Approximate values: calculated results with some random noise added.

The approximate r2SCAN meta-GGA value of the energy relative to the main interface site (in place of Al, in the interior of In0.5Al0.5P) for Zn replacing Al, Ga or In at the interface of In0.5Al0.5P grown on (001) In0.5Ga0.5P (1.55×10¹⁴ per cm²) is about 0.1 eV.
Method: approximate HSE06 hybrid DFT; property: energy relative to the main interface site (in place of Ge, in the third atomic layer of Ge); structure: lead replacing germanium or silicon at the interface of Si0.5Ge0.5 grown on (001)-oriented germanium (1.55×10¹⁴ per cm²) (remark: the alloy is an ordered stand-in); value: about 0.0 eV.
The approximate HSE06 hybrid DFT result for the migration barrier (in all three dimensions) of diffusion of the Sn_{Al}-V_{Al} complex in zinc-blende aluminum arsenide (-2 charge state) is 1.32 eV.
If you need the shift of the electron barrier for Al_Ge at the a-Ti0.50(Si,Ge)0.50/Si0.5Ge0.5 contact (plane 5, site 3, 3 Ge + 1 Si neighbours, sample 9), approximate r2SCAN (VASP, relaxed) gives about 0.94 eV.
The binding energy (positive if they attract) (between neutral defects) that approximate HSE06 hybrid DFT assigns to Si incorporated on the Zr sublattice next to Nb incorporated on the Zr sublattice in monoclinic zirconia (P2_1/c, monoclinic) is 0.21 eV.
The approximate r2SCAN meta-GGA value of the top of the highest hop in which the guest moves for diffusion of the Al_{Mg}-V_{Mg} complex in rock-salt magnesium oxide (-1 charge state) is about 2.09 eV.
For the binding energy (positive if they attract) (between neutral defects) for a Sb substitutional next to an As substitutional in diamond-cubic germanium (Fd-3m, cubic), the approximate HSE06 hybrid DFT value is about -0.09 eV.
The entry for Ge incorporated on the Al sublattice next to Ge incorporated on the Al sublattice in wurtzite aluminum nitride (P6_3mc, hexagonal) records the approximate PBE0 binding energy (positive if they attract) (Ge_Al(-1) + Ge_Al(+1) → Ge_Al–Ge_Al(0)) as 0.2 eV.
The hole barrier from the first layer into the second obtained with approximate HSE06 with spin–orbit coupling for InAs/InAs0.8125P0.1875 on InAs0.8125P0.1875(001) is 0.08 eV.
For a Σ5(310) grain boundary in tungsten with phosphorus segregated to interstitial site 3, the segregation energy per defect at the approximate r2SCAN meta-GGA level of theory is about -2.81 eV.
For reference, the approximate r2SCAN meta-GGA unrelaxed work of separation for crystalline NbPd on amorphous ZrO2 with 4.5 O/nm² between them (remark: a learned potential made the glass) is 2.94 J/m².
Question: For a germanium monosulfide/PtSSe heterobilayer, what is the electron barrier from the lower sheet into the upper in approximate r2SCAN+rVV10 with HSE06 band edges? Answer: about 0.91 eV.
